ML-r2SCAN predicts that a neutral Sn-site vacancy (V_Sn) in NiS6Sn3 (P6_322, hexagonal) (Sn-rich) has a formation energy E_f of 1.27 eV. ML-HSE06 gives InLiO4Zr (Pnma, orthorhombic) a heat of formation of -2.53 eV atom⁻¹. ML-r2SCAN predicts that Ca3O9Y4 (R3, rhombohedral) has a K_0 of 122 GPa. ML-r2SCAN predicts that Bi2ClNdO4 (Cmc2_1, orthorhombic) has an electronic contribution to the dielectric constant of 5.11.